Surrogate-model predictions for known or invented materials.

formula & symmetry & functional & estimated band gap [eV] \\
\hline
Cr2Sn6IrSe14S3 & Pnma & ML-HSE06 hybrid DFT & 0.52 \\
ZrTiO3 & Ibca & ML-GW (G0W0 from HSE06) & 1.32 \\
MgGa₂S₄ (magnesium gallium sulfide) & R3̄m & ML-HSE06 hybrid DFT & 2.24 \\
AgCu3I4 & C2 & ML-HSEsol & 2.62 \\
C4H9AgO7 & P-1 & ML-HSE06 hybrid DFT & 4.58 \\
KH₃As₄O₁₂ & P1 & ML-DD-RSH-CAM & 7.68 \\
C₂₂H₁₈CdCl₈O₈ & P1̄ & ML-HSE06 hybrid DFT & 4.34 \\
NpPbTl₂S₄ & P2/m & ML-HSE06 hybrid DFT & 1.33 \\
AlB₃N₄ & P4̄3m & ML-HSE06 hybrid DFT & 4.97 \\
CrSiO3 & C2/c & ML-HSE06 hybrid DFT & 3.39 \\
Cu2SbSe3 & Pnma & ML-HSE06 hybrid DFT & 0.00 \\
V₄Y₃Te₁₂ & P2₁ & ML-HSE06 hybrid DFT & 0.00 \\